These calculated values have been blurred a little, so none is exact.

Checked the approximate r2SCAN meta-GGA activation barrier for 3D migration (upper bound) for Ga diffusing interstitially in θ-Al2O3 (charge state +1) and got 2.26 eV.
Property: migration barrier E_m in the [0 0 1] direction; system: C diffusing interstitially in β-N4Si3 (charge state -2); approximate HSE06 hybrid DFT value: 2.29 eV.
The charge-state transition level (−2/−3) referenced to the VBM for the Ca–vacancy complex (Ca_Hf–Vac_O) in monoclinic HfO2 (remark: at or just beyond a band edge in HSE06), according to approximate r2SCAN meta-GGA, is about 5.2 eV.
With approximate r2SCAN meta-GGA, the solute-vacancy binding energy (positive when binding is favorable) for Vac_Rh-mediated Nb_Rh diffusion in fcc Rh is 0.0 eV.
Approximate HSE06 + SOC puts the energy change on segregation from the bulk for substitutional Se on Si site 6, coordinated by 7 Ti and 2 Si, on the film side of the interface between Si and amorphous Ti0.50Si0.50 (wide sample 3) at about -1.1 eV.
With the approximate HSE06 hybrid DFT functional, the migration barrier E_m in the [0 1 0] direction for N diffusing interstitially in θ-Al2O3 (charge state -3) works out to about 1.54 eV.
